Surrogate-model predictions for known or invented materials (not first-principles results).

Task: estimate the ML-r2SCAN result for U5SnB (P-3c1).
Answer: ε″ (interband, 1 eV) 65

Task: estimate the ML-r2SCAN result for NiPt2Sn3 (P4/mmm).
Answer: ε″ (interband, 1 eV) 23.4

Q: What does ML-r2SCAN give for AlTiPd2Sr (I-4m2, no. 119)?
A: The ε″ (interband, 1 eV) is 27.6.

Task: estimate the ML-r2SCAN result for ZnIr3 (Imm2, no. 44).
Answer: ε″ (interband, 1 eV) 48.3